## In0.75Ga0.25As0.75Sb0.25/Al0.3125Ga0.6875As0.5625Sb0.4375 heterostructure (substrate: GaSb(001))
ML-HSE06+SOC results
predicted band gap E_g of Al0.3125Ga0.6875As0.5625Sb0.4375: 0.606 eV

## In0.5Al0.1875Ga0.3125As/Al0.125Ga0.875As0.625Sb0.375 heterostructure (substrate: InP(001))
ML-HSE06+SOC results
predicted band gap E_g of Al0.125Ga0.875As0.625Sb0.375: 0.82 eV

## GaP0.6875As0.3125/In0.3125Al0.25Ga0.4375As0.25P0.75 heterostructure (substrate: GaAs(001))
ML-HSE06+SOC results
predicted band gap E_g of In0.3125Al0.25Ga0.4375As0.25P0.75: 2.06 eV

## InSb0.5P0.5/InAs0.4375P0.5625 on AlAs0.375Sb0.625(001)
ML-HSE06+SOC results
predicted band gap E_g of InAs0.4375P0.5625: 0.85 eV